Surrogate-model predictions

β-Si3N4, complex of indium replacing a silicon atom and a Mn_Si substitution by estimated HSE06 => charge-conserving binding energy for In_Si(-1) + Mn_Si(-2) → In_Si–Mn_Si(-3) -1.15 eV
hexagonal La2O3, 1NN complex of the Mg-on-La substitution with the V_O defect by ML-estimated HSE06 (remark: shallow levels aren't counted) => thermodynamic -1/-3 level above the valence band 5.15 eV
monoclinic ZrO2, Cu_Zr-W_Zr complex by ML-estimated HSE06 (remark: shallow levels aren't counted) => +3/+2 level, VBM-referenced 0.2 eV
HfZrO4 (Pc), complex of C on the Zr site and Mn replacing a Hf atom, an ordered alloy by estimated HSE06 (remark: shallow levels aren't counted) => ε(-2/-3) − E_V 4.54 eV